Machine-learning estimates, not calculations

compound  theory  remark  result
hexagonal Cr₂AlC (101̄0) on a cubic TiC (100) substrate  ML-r2SCAN+rVV10  -  work of separation per unit area 1.81 J m-2
Al(111) on BaO(001) (rock salt structure)  ML-r2SCAN+rVV10  this method failed a lab check: a work of adhesion's change between two substrates  interface separation energy 1.06 J m-2
hexagonal Ru (101̄0) on a tetragonal BiOF (001) substrate  ML-r2SCAN+rVV10  this method failed a lab check: work of separation  work of separation per unit area 0.95 J m-2
cubic NiMnSb (110) on an orthorhombic PbZrO₃ (100) substrate  ML-r2SCAN+rVV10  this method failed a lab check: work of separation  work of separation per unit area 1.06 J m-2
rhombohedral BaGeF₆ (011̄2) on a cubic Cs₂SnCl₆ (100) substrate  ML-r2SCAN+rVV10  -  work of separation per unit area 0.24 J m-2
rhombohedral RbHoS₂ (101̄1) on a tetragonal Rb₂HgO₂ (101) substrate  ML-r2SCAN+rVV10  -  work of separation per unit area 0.66 J m-2
Fd-3m ScNi2(111) on P3112 V6C5(0001)  ML-r2SCAN+rVV10  -  work of separation per unit area 4.99 J m-2
Fm-3m NdSe(100) on Immm V3B4(112)  ML-r2SCAN+rVV10  -  work of separation per unit area 2.07 J m-2
Fm-3m LiCl(100) on Fm-3m Rb2TeCl6(111)  ML-r2SCAN+rVV10  -  work of separation per unit area 0.22 J m-2
R-3m KLuS2(10-11) on P42/mnm MgF2(100)  ML-r2SCAN+rVV10  -  work of separation per unit area 0.39 J m-2
cubic ErMg (111) on an orthorhombic Ti₆Ge₅ (110) substrate  ML-r2SCAN+rVV10  -  work of separation per unit area 2.88 J m-2
P4/mmm TaRu(101) on Pm-3m YMg(110)  ML-r2SCAN+rVV10  -  work of separation per unit area 3.19 J m-2
cubic Xe (111) on a hexagonal MoS₂ (0001) substrate  ML-r2SCAN+rVV10  -  work of separation per unit area 0.15 J m-2
trigonal PtTe₂ (0001) on a tetragonal Gd₂BiO₂ (101) substrate  ML-r2SCAN+rVV10  -  work of separation per unit area 0.7 J m-2
hexagonal Y₅Si₃ (101̄0) on a cubic YZn (110) substrate  ML-r2SCAN+rVV10  -  work of separation per unit area 2.51 J m-2
rhombohedral LaCuO₃ (011̄2) on a tetragonal Mo₂B (001) substrate  ML-r2SCAN+rVV10  -  work of separation per unit area 6.65 J m-2